To the reader: each result here is what a machine-learned model estimates the named functional would give, not a calculation or measurement. Some random noise has been added.

Next is an interface holding 7.0 atoms of O per square nanometre between Os(0001) and MoN(10-10) (δ-MoN type) (remark: not checked against measurements), where ML-DFT-r2SCAN puts the work of separation at 0.8 J m⁻².
The ML-DFT-r2SCAN data give the interface segregation energy (lowest-energy interface site minus semiconductor bulk site) for an extra Cr atom between lattice sites at the PtGe$_{2}$/Si(001) interface (remark: an idealized interface) as -1.2 eV.
What does ML-DFT-HSE06 give for the pair binding energy for neutral defects (positive means attraction) of an In dopant on a Ga site adjacent to Na in an interstitial position (In(Ga)–Na(i)) in gallium monoarsenide (GaAs)? about 0.9 eV.
Note that the ML-DFT-HSE06 binding energy (positive if they attract) (between neutral defects) for a defect pair of a substitutional gallium dopant and carbon at an interstitial site in diamond-cubic Ge (No. 227) is 0.6 eV.
When C on Si's site next to Sn on Si's site in diamond cubic Si (Fd-3m) is treated with ML-DFT-HSE06, the E$_{b}$ (neutral pair from neutral constituents, > 0 is attractive) is 0.6 eV.
For Co(0001) in contact with Sn-terminated SrSnO$_{3}$(010) (orthorhombic perovskite type) across an interface containing H at 2/3 monolayer coverage (remark: this method failed a lab check: a work of adhesion's change between two substrates), the relaxed work of separation expected from ML-r2SCAN+rVV10 is about 1.1 J m⁻².
According to ML-DFT-HSE06, the association energy (positive = bound) for neutral pair from neutral constituents for a substitutional Mo dopant adjacent to a Hf interstitial defect in elemental silicon equals 2.84 eV.
In the ML-DFT-r2SCAN description of an interstitial Co atom in the interfacial region of La (fcc)/Si(001) (remark: an idealized interface), the segregation energy (final minus initial energy as the dopant leaves the semiconductor interior for the best interface site) is -2.2 eV.
Our ML-DFT-HSE06 estimate of the E<sub>b</sub> (neutral pair from neutral constituents, positive means attraction) for Re on Si's site next to Zn on Ge's site in zinc-blende SiGe (F-43m, an ordered alloy) is 0.3 eV.
Turning to P on Hf's site next to interstitial Na in HfO2 (Pca21), the ML-DFT-HSE06 binding energy (positive if they attract) (between neutral defects) amounts to about 2.1 eV.
The ML-DFT-HSE06 prediction for the binding energy (positive if they attract) (between neutral defects) of the vacancy-Li pair (V_Si–Li_i) in Si2N2O (No. 36) is 6.5 eV.
The segregation energy (negative when the best interface site is more stable than a site inside the semiconductor) that ML-DFT-r2SCAN assigns to one Ru atom in an interstitial position at the plane of contact between NiGe and Si(001) (remark: an idealized interface) is -2.1 eV.
